# Approximate values from a learned model for real and hypothetical materials

Al on Hf's site in BaSrHf2O6 in I-42m was studied in an ML model of the study of a defect (r2SCAN, against HSE06's band edges, with one trapped carrier's self-interaction removed) (remark: further charges may be stable), where its energy of formation of the defect with the Fermi energy at the gap centre, in the growth limit that favours it equals 0.1 eV.
Within an ML model of the study of a defect (r2SCAN+rVV10, against HSE06's band edges), Ru on Si's site in SiSeS in P21/c (remark: further charges may be stable) is found to have an energy of formation of the defect with the Fermi energy at the gap centre, in the growth limit that favours it of 2.4 eV.
Hf on Sc's site in YSc5N6 in C2/m was studied in an ML model of the study of a defect (r2SCAN, against HSE06's band edges) (remark: further charges may be stable), where its energy of formation of the defect with the Fermi energy at the gap centre, in the growth limit that favours it equals -1.2 eV.
Ag incorporated on the Tl sublattice (Ag_Tl) in TlCuPaTe₃ in Cmcm (optimal growth conditions for forming the defect) was studied in ML-r2SCAN with HSE06 band edges (remark: further charges may be stable), where its midgap formation energy equals 0.5 eV.
An O monovacancy (V_O) in Ra₃Al₃Ge₂SbO₁₄ in P321 (optimal growth conditions for forming the defect) was studied in ML-r2SCAN with HSE06 band edges (remark: further charges may be stable), where its midgap formation energy equals 1.4 eV.
Sb incorporated on the Te sublattice (Sb_Te) in AlTeI in Pnma was studied in an ML model of the study of a defect (r2SCAN+rVV10, against HSE06's band edges) (remark: further charges may be stable), where its energy of formation of the defect with the Fermi energy at the gap centre, in the growth limit that favours it equals 0.7 eV.
Br on S's site in RuS2 in Pa-3 (in the growth that favours it most) was studied in ML-r2SCAN with HSE06 band edges (remark: further charges may be stable), where its midgap formation energy equals 1.5 eV.
Within an ML model of the study of a defect (r2SCAN, against HSE06's band edges), B at an interstitial site (Bᵢ) in Cu₂Al₂TeS₃ in C2 (remark: further charges may be stable) is found to have an energy of formation of the defect with the Fermi energy at the gap centre, in the growth limit that favours it of 3.6 eV.
Within an ML model of the study of a defect (r2SCAN, against HSE06's band edges), H at an interstitial site (Hᵢ) in K₂MgSbI in P4/nmm (remark: further charges may be stable) is found to have an energy of formation of the defect with the Fermi energy at the gap centre, in the growth limit that favours it of 1.6 eV.
A Ta monovacancy (V_Ta) in La₄Ta₂O₁₁ in P1̄ (optimal growth conditions for forming the defect) was studied in ML-r2SCAN with HSE06 band edges (remark: further charges may be stable), where its midgap formation energy equals 3.0 eV.
Within ML-r2SCAN with HSE06 band edges, N incorporated on the O sublattice (N_O) in Ca₂ZrTiSi₂O₁₀ in P1̄ (optimal growth conditions for forming the defect) (remark: further charges may be stable) is found to have a midgap formation energy of 2.2 eV.
Within ML-r2SCAN+rVV10 with HSE06 band edges, a Se monovacancy (V_Se) in Ag₂BeTiSe₄ in I4̄2m (optimal growth conditions for forming the defect) (remark: further charges may be stable) is found to have a midgap formation energy of 2.3 eV.